LaSi/AlP(001) contact; ML-r²SCAN; specific interfacial energy: -0.1 J/m^2
a-Al23Si10.8Zr3.3O62.8; ML-r2SCAN+rVV10 (remark: a learned potential made the glass); mass per unit volume: 3.1 g/cm³
Pd5Ni6O15 in C2, point defect F_O; ML-HSE06 (remark: further charges may be stable); (+1/0) donor level above the valence band: 1.1 eV
a-NbTeS (atomic ratio Nb:Te:S = 33:34:33); ML-r2SCAN+rVV10 (remark: a learned potential made the glass); mass per unit volume: 4.9 g/cm³
cubic Fe(100)/rhombohedral KNdS2(10-14) stack; ML-r2SCAN+rVV10 with HSE06 band edges (remark: this method failed a lab check; 4f levels left out); Schottky barrier to the conduction band: 0.5 eV
Pd3NiCuSe4 (10-11) in P-31m; ML-GGA-PBEsol; E_surf: 0.6 J/m^2
ScGdK2S4 in P2/m; ML-r2SCAN+rVV10; shear modulus: 33 GPa
F-43m ZnS(111)A on P63/mmc InGaO3(0001); ML-r2SCAN+rVV10 (remark: this method failed a lab check); ideal work of separation (W_sep): 1.1 J/m^2